Ti2Pd3 (space group I4/mmm) was studied in ML-r2SCAN (remark: probably metallic, and in good metals electrons carry most of the heat), where its minimum lattice thermal conductivity equals 0.86 W/(m K). Within ML-r2SCAN+rVV10, C₁₈H₁₀Cl₈AgF₄N₂S₂ (space group P1̄, triclinic) is found to have a minimum lattice thermal conductivity of 0.601 W/(m K). Within ML-r2SCAN+rVV10, GeSnTe₃ (space group P3̄1m, trigonal) (remark: probably metallic, and in good metals electrons carry most of the heat) is found to have a minimum lattice thermal conductivity of 0.295 W/(m K). Within ML-r2SCAN, Mg₅NiRh₄ (space group P4/mmm, tetragonal) (remark: probably metallic, and in good metals electrons carry most of the heat) is found to have a minimum lattice thermal conductivity of 1.09 W/(m K). Within ML-r2SCAN, Mn₂RhZr (space group R3̄m, rhombohedral) (remark: probably metallic, and in good metals electrons carry most of the heat) is found to have a minimum lattice thermal conductivity of 0.97 W/(m K). Within ML-r2SCAN, Ba8PdGa2 (space group C2/m) (remark: probably metallic, and in good metals electrons carry most of the heat) is found to have a minimum lattice thermal conductivity of 0.211 W/(m K). Hf₆Sn₆Sr (space group P6/mmm, hexagonal) was studied in ML-r2SCAN (remark: probably metallic, and in good metals electrons carry most of the heat), where its minimum lattice thermal conductivity equals 0.599 W/(m K). Within ML-r2SCAN, TiNb2Ta2B6 (space group Cmmm) (remark: probably metallic, and in good metals electrons carry most of the heat) is found to have a minimum lattice thermal conductivity of 2.06 W/(m K). CaGa₄Mg₂SrZn₄ (space group P3̄1m, trigonal) was studied in ML-r2SCAN (remark: probably metallic, and in good metals electrons carry most of the heat), where its minimum lattice thermal conductivity equals 0.739 W/(m K). Within ML-r2SCAN, CsPd2H4 (space group I4/mmm) (remark: probably metallic, and in good metals electrons carry most of the heat) is found to have a minimum lattice thermal conductivity of 0.555 W/(m K). YCaGaGe2 (space group P3m1) was studied in ML-r2SCAN (remark: probably metallic, and in good metals electrons carry most of the heat), where its minimum lattice thermal conductivity equals 0.735 W/(m K). ErTaO4 (space group R-3) was studied in ML-r2SCAN, where its minimum lattice thermal conductivity equals 1.12 W/(m K).